Surrogate-model predictions

Compound  Functional  Remark  Work of separation (WoS) [J m⁻²]
tetragonal Sr₄As₂O (101) with a tetragonal TaO₂ (101) overlayer  ML-r2SCAN+rVV10  this method failed a lab check: work of separation  1.4
orthorhombic Ru₄Si₃ (010) with a hexagonal YCu₅ (0001) overlayer  ML-r2SCAN+rVV10  -  3.62
orthorhombic KNbO₃ (010) with a Heusler Co₂MnSn (100) overlayer  ML-r2SCAN+rVV10  this method failed a lab check: work of separation  1.7
hexagonal Na₃P (0001) with an orthorhombic RuGa₂ (010) overlayer  ML-r2SCAN+rVV10  -  1.28